compound; space group; system; theory; remark; result
K3AlAs2; P-1, No. 2; silicon atom occupying an aluminum lattice site; ML-DD-RSH-CAM; further charges may be stable; trap level Et − Ev (+1/0) 1.38 eV
MnPt(001) on an InBr(010) substrate, fit 2; -; -; ML-r2SCAN+rVV10 with HSE06 band edges; this method failed a lab check; electron barrier height 0.63 eV
amorphous (SiO2)0.757(CaO)0.162(Y2O3)0.043(B2O3)0.038; -; -; ML-r2SCAN+rVV10; a learned potential made the glass; formation energy per atom (E_form) -3.07 eV per atom
Zr2Rh on diamond(111); -; -; ML-r2SCAN with HSE06 band edges; this method failed a lab check; electron barrier height 4.10 eV
Ra3CaF8; R-3m; -; ML-r2SCAN+rVV10; -; estimated electronic band gap 6.78 eV
a-Y0.7B0.3O1.09N0.27 gate dielectric on InP; -; -; ML-r2SCAN with hybrid band edges; "a learned potential made the glass; this method failed a lab check"; conduction-band edge of the insulator above that of the semiconductor 2.56 eV
Si4(CO3)Cl6·H2O; P21/m, No. 11; -; ML-HSE06 hybrid DFT; -; estimated electronic band gap 6.42 eV
Ba5Sr5Te2S8; P-1, No. 2; -; ML-r2SCAN and r2SCAN+rVV10; -; static relative permittivity 11.7
SnSb2Te4(0001)/cubic ZrO2(111) stack; -; -; ML-r2SCAN+rVV10 with HSE06 band edges; -; valence-band edge of the film above that of the substrate 3.13 eV
amorphous La54Nb32Cu14; -; -; ML-r2SCAN meta-GGA; "a learned potential made the glass; the modulus is about 15% above a fully relaxed glass's"; elastic modulus 34.6 GPa
ZrAg on InGaP2(110); -; -; ML-r2SCAN meta-GGA; -; interfacial energy γ -1.06 J m⁻²
Mg2ZnS3; Cc, No. 9; silicon atom occupying a sulfur lattice site; an ML model of the study of a defect (r2SCAN, against HSE06's band edges); further charges may be stable; ΔHf of the defect at EF = E_VBM + Eg/2 in its most favorable growth limit 3.57 eV